Estimated by a model fitted to DFT

Crystal & Method & Remark & Result \\
\hline
cubic AuZn(100)/orthorhombic ZrSi(111) & ML-estimated r2SCAN+rVV10 & - & separation work 2.43 J m-2 \\
Pnma Ir3Si4(100) on P63/mmc Ho(10-10) & ML-estimated r2SCAN+rVV10 & - & separation work 4 J m-2 \\
cubic MgAu(111)/rhombohedral TlBiTe2(0001) & ML-estimated r2SCAN+rVV10 & this method failed a lab check: work of separation & separation work 0.8 J m-2 \\
orthorhombic SrSn(111)/tetragonal WSi2(001) & ML-estimated r2SCAN+rVV10 & - & separation work 1.73 J m-2 \\
tetragonal YSi2(001)/orthorhombic CaZrO3(010) & ML-estimated r2SCAN+rVV10 & this method failed a lab check: work of separation & separation work 1.25 J m-2 \\
orthorhombic Y3Ge5(001)/cubic VN(100) & ML-estimated r2SCAN+rVV10 & - & separation work 1.5 J m-2 \\
cubic PdCu3(100)/tetragonal TiAlN2(001) [rock salt (100)] & ML-estimated r2SCAN+rVV10 & - & separation work 2.61 J m-2 \\
monoclinic Ta2Se3(10-1)/orthorhombic Ag3AsS4(110) & ML-estimated r2SCAN+rVV10 & this method failed a lab check: work of separation & separation work 0.47 J m-2 \\
hexagonal Tm(10-10)/Cu3Au-type VIr3(111) & ML-estimated r2SCAN+rVV10 & - & separation work 4.21 J m-2 \\
I4/mcm Ta5Ge3(110) on R-3m KErTe2(10-11) & ML-estimated r2SCAN+rVV10 & this method failed a lab check: work of separation & separation work 1.34 J m-2 \\
3C-Ag(111)/tetragonal CuAl2(110) & ML-estimated r2SCAN+rVV10 & - & separation work 2.26 J m-2 \\
CsCl-type TbMg(110)/orthorhombic InGaN2(100) [wurtzite (11-20)] & ML-estimated r2SCAN+rVV10 & this method failed a lab check: work of separation & separation work 2.63 J m-2 \\
P63/mmc Re(0001) on Pm-3m TmIn3(110) & ML-estimated r2SCAN+rVV10 & - & separation work 2.81 J m-2 \\
Pm-3m TiRu(111) on Pbcn BiVO4(010) & ML-estimated r2SCAN+rVV10 & this method failed a lab check: work of separation & separation work 2.49 J m-2 \\
monoclinic MoTe2(001)/tetragonal Th2N2Te(101) & ML-estimated r2SCAN+rVV10 & this method failed a lab check: work of separation & separation work 0.57 J m-2 \\
Cmce BaSiN2(010) on R3c BiAlO3(11-20) & ML-estimated r2SCAN+rVV10 & - & separation work 0.82 J m-2 \\
tetragonal Pt2Si(100)/rhombohedral BaSiF6(11-20) & ML-estimated r2SCAN+rVV10 & this method failed a lab check: work of separation & separation work 0.3 J m-2 \\
P42/mnm V8N(110) on Pm-3m UO3(100) & ML-estimated r2SCAN+rVV10 & this method failed a lab check: work of separation & separation work 3.73 J m-2 \\
Al(111)/TiSi(110) (FeB structure) stack & ML-estimated r2SCAN+rVV10 & this method has passed no lab check, and failed one on pairs that react & ideal work of separation (W_sep) 2.1 J m-2 \\
tetragonal KAlF4(102)/layered hexagonal MgMoN2(0001) & ML-estimated r2SCAN+rVV10 & - & separation work 0.95 J m-2 \\
I-43d Y2C3(110) on P21/m TaSe3(001) & ML-estimated r2SCAN+rVV10 & - & separation work 2.19 J m-2 \\
cubic CoGa(110)/tetragonal NbRu(101) & ML-estimated r2SCAN+rVV10 & - & separation work 4.24 J m-2 \\
α-GaF3(01-12)/cubic BeS(110) & ML-estimated r2SCAN+rVV10 & - & separation work 0.95 J m-2 \\
Cmcm Nb2B3(010) on R-3m AgInO2(01-12) & ML-estimated r2SCAN+rVV10 & this method failed a lab check: work of separation & separation work 2.48 J m-2 \\
hexagonal YCu5(0001)/rhombohedral Ca2PI(0001) & ML-estimated r2SCAN+rVV10 & this method failed a lab check: work of separation & separation work 0.41 J m-2 \\
Fm-3m TiC(100) on Fd-3m YPt2(100) & ML-estimated r2SCAN+rVV10 & - & separation work 2.34 J m-2 \\
hexagonal TaB2(0001)/cubic YH2(111) & ML-estimated r2SCAN+rVV10 & - & separation work 2.83 J m-2 \\
cubic Nb3Ge(110)/polar orthorhombic ZrO2(110) & ML-estimated r2SCAN+rVV10 & this method failed a lab check: work of separation & separation work 2.5 J m-2 \\
I4/mmm TaNi2(001) on Im-3m W(100) & ML-estimated r2SCAN+rVV10 & - & separation work 6.09 J m-2 \\
I4/mcm Zr2Ni(101) on Fm-3m Pt(100) & ML-estimated r2SCAN+rVV10 & - & separation work 6.07 J m-2 \\
Fm-3m CdF2(111) on Pmc21 InGaN2(010) [wurtzite (10-10)] & ML-estimated r2SCAN+rVV10 & - & separation work 1.24 J m-2 \\
inverse perovskite Ti3AlN(100)/orthorhombic ScGe(001) & ML-estimated r2SCAN+rVV10 & - & separation work 2.5 J m-2 \\